| Compound | Symmetry | System | Method | Remark | Result |
|---|---|---|---|---|---|
| trigonal CuHg3AlS5 | P-3m1 | - | ML-r²SCAN+rVV10 | - | estimated band-gap energy 0.00 eV |
| triclinic B10H6P2O4 | P-1 | vacant P site (VP) | ML-DD-RSH-CAM | further charges may be stable | (+1/0) donor level above the valence band 2.24 eV |
| orthorhombic Cr6In3Mo9Pd2F60 | Cmcm | - | ML-r2SCAN | - | K0 36.1 GPa |
| CdGaSi7Ge2 | P21/m | - | ML-HSE06 | - | estimated band-gap energy 0.18 eV |
| orthorhombic Sr3BCNCl2 | Pnma | - | ML-r2SCAN | - | E_form -1.57 eV atom⁻¹ |
| cubic Mn3Nb4O12 (411) | Im-3m | - | ML-r²SCAN+rVV10 | - | surface formation energy 1.15 J/m2 |
| orthorhombic ScOF | Pmmn | vacant O site (VO) | ML-r²SCAN+rVV10 with HSE06 band edges | further charges may be stable | (+1/0) donor level above the valence band 4.29 eV |
| orthorhombic MnCr2O8 | Pnnm | neutral vacant O site (VO), O-rich | ML-r²SCAN+rVV10 | - | E_f 1.82 eV |
| hexagonal Y2ZrN | P63/mmc | - | ML-r²SCAN, from the Fermi surface | - | average unscreened plasma frequency 2.46 eV |
| cubic ZnV63N64 (110) | Fm-3m | - | ML-r2SCAN | - | work function 4.07 eV |
| tetragonal NaInSe2 (001) | P-4m2 | - | ML-r2SCAN | - | ionisation energy 4.08 eV |
| ScAlWO6 | P-31c | (0001) surface | ML-r2SCAN | - | ionisation energy 8.50 eV |
| HfP2H8BrN7 | P2/m | - | ML-HSE06 | - | estimated band-gap energy 4.39 eV |
| orthorhombic Ba3AgAl4 (102) | Pmmn | - | ML-r2SCAN | - | surface formation energy 0.61 J/m2 |
| monoclinic Mg3B2N4 | P2/c | S substituting for N (SN) | ML-r²SCAN+rVV10 with HSE06 band edges | further charges may be stable | (+1/0) donor level above the valence band 2.98 eV |
| Rb3NaTh2Te6 | C2/m | - | ML-r²SCAN+rVV10 | - | estimated band-gap energy 2.11 eV |